Output of a DFT surrogate (not calculations).

With ML-r2SCAN with hybrid band edges, we obtain for amorphous Tm2Te3 in contact with InP (remark: a learned potential made the glass; this method failed a lab check; 4f levels left out) an electron barrier from InP into Tm2Te3 of 1.55 eV.